Machine-learning estimates, not calculations

* Pm-3m TmAu(110) on P-4m2 InGaAs2(112) [zincblende (110)]: ML-estimated r2SCAN+rVV10 (remark: this method failed a lab check: work of separation) work of separation per unit area 1.81 J m-2
* FeSn(10-10)/Ta$_{2}$Te$_{3}$(20-1) junction: ML-estimated r2SCAN+rVV10 work of separation per unit area 0.65 J m-2
* Cmcm YSi(001) on P63/mmc YSF(0001): ML-estimated r2SCAN+rVV10 (remark: this method failed a lab check: work of separation) work of separation per unit area 1.11 J m-2
* TiNb$_{3}$O$_{6}$(10-11)/TlCl(110) junction: ML-estimated r2SCAN+rVV10 work of separation per unit area 0.92 J m-2